Ir15InBe16 (C2) by ML-DFT-r2SCAN → enthalpy of formation -0.51 eV per atom